Surrogate-model predictions

| formula | symmetry | case | method | result |
|---|---|---|---|---|
| beta-Ga2O3 | C2/m | As(Ga)–Hf(Ga) | ML-estimated HSE06 | E_b (Fermi level at the conduction band minimum, energy released on pairing) 0.19 eV |
| c-In2O3 | - | Ta(In)–Te(O) | ML-HSE06 | E_b (Fermi level at the host's own trapped hole's level, energy released on pairing) -2.65 eV |
| low quartz (SiO2) | - | C(O)–Fe(i) | surrogate HSE06 | E_b (C(O)^{×} + Fe(i)^{•} -> (C(O)–Fe(i))^{•}, energy released on pairing) 2.05 eV |
| diamond cubic Si | - | Se(Si)–Cu(i) | estimated HSE06 | E_b (Se(Si)^{×} + Cu(i)^{×} -> (Se(Si)–Cu(i))^{×}, energy released on pairing) 0.78 eV |